BiSe2 (100) contacted by LaRu2 (110) by ML-r2SCAN+rVV10 with HSE06 band edges (remark: this method failed a lab check) → electron barrier 0.38 eV
tetragonal BaTiO3 (100) contacted by ErAs (100) by ML-r2SCAN+rVV10 with HSE06 band edges (remark: this method failed a lab check; 4f levels left out) → electron barrier 0.15 eV
R-3m SrSn2As2(0001) on P-4m2 CdZnTe2(100) [zincblende (110)] by ML-r2SCAN+rVV10 with HSE06 band edges (remark: this method failed a lab check) → electron barrier 0.49 eV
P4/mmm TiAl(110) on Pnma SrV2O6(100) by ML-r2SCAN+rVV10 with HSE06 band edges (remark: this method failed a lab check) → electron barrier 0.43 eV
Pm-3m ErMg(100) on Cm AlGa3N4(010) [wurtzite (11-20)] by ML-r2SCAN+rVV10 with HSE06 band edges (remark: this method failed a lab check; 4f levels left out) → electron barrier 1.43 eV
MgF2 (101) contacted by TiO (201) by ML-r2SCAN+rVV10 with HSE06 band edges (remark: this method failed a lab check) → electron barrier 2.00 eV
PtS (101) contacted by Ag3Sn (100) by ML-r2SCAN+rVV10 with HSE06 band edges (remark: this method failed a lab check) → electron barrier 0.74 eV
InSb (100) contacted by Ni3Sn4 (20-1) by ML-r2SCAN+rVV10 with HSE06 band edges (remark: this method failed a lab check) → electron barrier -0.03 eV
BaCl2 (100) contacted by AuSn4 (110) by ML-r2SCAN+rVV10 with HSE06 band edges (remark: this method failed a lab check) → electron barrier 2.37 eV
InGaO3 (11-20) contacted by Na (110) by ML-r2SCAN+rVV10 with HSE06 band edges (remark: this method failed a lab check) → electron barrier -0.12 eV
CsCl (110) contacted by Ba2Nb5O9 (001) by ML-r2SCAN+rVV10 with HSE06 band edges (remark: this method failed a lab check) → electron barrier 2.05 eV
WO3 (001) contacted by Mo (110) by ML-r2SCAN+rVV10 with HSE06 band edges (remark: this method failed a lab check) → electron barrier -0.88 eV
YN (100) contacted by CuSe2 (101) by ML-r2SCAN+rVV10 with HSE06 band edges (remark: this method failed a lab check) → electron barrier 0.60 eV
ZnGa2O4 (100) contacted by Nb (110) by ML-r2SCAN+rVV10 with HSE06 band edges (remark: this method failed a lab check) → electron barrier 0.39 eV
BiF3 (100) contacted by Ca (100) by ML-r2SCAN+rVV10 with HSE06 band edges (remark: this method failed a lab check) → electron barrier 1.28 eV
Ag2BaSnS4 (001) contacted by In (101) by ML-r2SCAN+rVV10 with HSE06 band edges (remark: this method failed a lab check) → electron barrier 0.56 eV